ML-HSE06 + SOC predicts that In0.1875Al0.625Ga0.1875As/Al0.625Ga0.375As0.125P0.875 on GaAs(001) (remark: this method failed a lab check) has a barrier height for holes going from In0.1875Al0.625Ga0.1875As to Al0.625Ga0.375As0.125P0.875 of 0.35 eV.
ML-HSE06 + SOC gives the junction between Ge0.125Si0.875 and Si on a (001) Si0.6875Ge0.3125 substrate (remark: this method failed a lab check) a barrier height for holes going from Si0.875Ge0.125 to Si of 0.06 eV.
ML-HSE06 + SOC gives the junction between InAs and Ga0.3125Al0.6875Sb on a (001) In0.25Al0.75Sb substrate (remark: this method failed a lab check) a barrier height for holes going from InAs to Al0.6875Ga0.3125Sb of -0.20 eV.
ML-HSE06 + SOC predicts that the junction between InAs0.5625P0.3125Sb0.125 and Ga0.5625Al0.4375Sb on a (001) GaSb substrate (remark: this method failed a lab check) has a barrier height for holes going from InAs0.5625P0.3125Sb0.125 to Al0.4375Ga0.5625Sb of -0.35 eV.